Estimates, from a fitted model

# ML-estimated forbidden gap [eV]
AgCuHg₀.₉₂Zn₀.₀₈SiSe₄ = 1.3
NaSnP₀.₀₆As₀.₉₄ = 0.68
Te₂PdCl₆ = 1.7
NaInS₀.₈Se₁.₂ = 2.5
ScH3 = 2.4
Ba0.2Pb0.8Rh2S4 = 0.74
InAgSn2S6 = 1.6
orthorhombic SrCdO₂ (Pnma, no. 62) = 3.0
AgIn0.97Sn0.03O2 = 2.9
NaInCr₄S₈ = 1.3
BaV₁.₈Au₀.₂TeO₈ = 2.2
Si₂Se₅Ag₂ = 2.4
CsMg0.29W1.71O6 = 3.5
KMg(NO₂)₃ = 3.2
Te₁.₃Bi₂S₁.₇ = 0.28
LiAlP₂Se₇ = 2.3
ordered GeS₀.₈Se₁.₂ = 2.5
In0.8Ga0.2N (P63mc) = 1.3
Sr₂Eu₆MoO₁₄ = 2.9
Ca₀.₉₂Cd₀.₀₈In₂O₄ = 3.9
AlFeO6Te = 2.7
Sr₂Ni₀.₅₇Zn₀.₄₃TeO₆ = 3.8
Zn₀.₉Y₀.₁O = 3.2
Ce₃SnAg₀.₈₁S₆.₉₇O₀.₀₃ = 2.0